Predictions of a model fitted to DFT for known or invented materials:

ML-r2SCAN+rVV10 with HSE06 band edges run on Sr-terminated SrHfO₃ (010) (orthorhombic perovskite type)–Zn (0001) interface finished: E_c − E_F at the interface = 2.36 eV
ML-r2SCAN meta-GGA run on intermetallic CuCo (space group R-3, rhombohedral) finished: B_0 = 183 GPa
ML-r2SCAN and r2SCAN+rVV10 run on CaIn₂P₂ (calcium indium phosphide) (space group I-4m2, tetragonal) finished: ε_∞ = 11.0
ML-r2SCAN+rVV10 with HSE06 band edges run on R-3m LaCuO2(01-12) on P-4m2 Ga2AsP(001) [zincblende (100)], fit 2 finished: band offset VBM(LaCuO₂) − VBM(Ga₂AsP) = -1.87 eV
ML-r2SCAN+rVV10 run on Rb₄GaBr₅ (rubidium gallium bromide) (space group I4, tetragonal), temperature: 300 finished: direction-averaged phonon thermal conductivity of the isotopically pure crystal at room temperature from the Boltzmann transport equation with r2SCAN = 0.37 W/(m K)
ML-r2SCAN+rVV10 run on intermetallic Hf₆Zn₅Ga₅ (space group Cmcm, orthorhombic) finished: modulus of rigidity (G) = 80 GPa
ML-r2SCAN+rVV10 run on monoclinic SrBi₂O₄ (100)/hexagonal WN (10-10) (remark: this method failed a lab check) finished: W_sep = 0.59 J/m^2
ML-r2SCANh run on aluminium titanate (space group Amm2, orthorhombic) finished: formation energy per atom = -3.32 eV per atom